Surrogate-model predictions

bulk hexagonal BN, C replacing a N atom paired with a Si atom occupying a B site by ML-HSE06 → neutral-state association energy 2.96 eV
bixbyite In2O3, W_In substitutional defect and the V_O defect on neighbouring sites by ML-predicted HSE06 → neutral-state association energy 0.15 eV
4H-SiC, first-neighbour pair formed by one F atom in an interstitial position and one Be atom in place of a host C atom by surrogate HSE06 (remark: shallow levels aren't counted) → transition level above valence band (0/-1) 1.63 eV
diamond cubic Si, As_Si-Co_i complex by ML-estimated HSE06 (remark: shallow levels aren't counted) → transition level below conduction band (+1/0) 0.29 eV
monoclinic ZrO2, Si_Zr-Ni_i pair by ML-estimated HSE06 → fixed-charge binding energy (q = -2) 1.28 eV
HfO2 (space group Pca21), Re-on-Hf substitution next to W occupying one Hf site by surrogate HSE06 → binding energy evaluated at the host's own trapped hole's level -0.7 eV
monoclinic Ga2O3, Ca_Ga-Cr_i pair by surrogate HSE06 (remark: shallow levels aren't counted) → 0/-1 level, VBM-referenced 4.12 eV
alpha-Al2O3 (space group R-3c), Si_Al substitution paired with a Mn interstitial by ML-estimated HSE06 → binding energy (positive if they attract) (Si_Al(+1) + Mn_i(+4) → Si_Al–Mn_i(+5)) -1.38 eV
GaN (space group P63mc), vacancy-assisted Ba on Ga sites (with V_Ga) carrying total charge -4, wurtzite by ML-predicted r2SCAN → migration barrier 2.7 eV
HfSiO4 (space group I41/amd), O-site C with an adjacent O vacancy carrying total charge +2, zircon-type by estimated HSE06 → activation energy for migration 2.16 eV
β-Si3N4, Y substituting for Si next to a Cr atom at an interstitial site by surrogate HSE06 (remark: shallow levels aren't counted) → E(+1/0) − E_VBM 2.21 eV
germanium, Sn-on-Ge substitution immediately neighbouring the Zn-on-Ge substitution by ML-predicted HSE06 → binding energy of the neutral pair 0.1 eV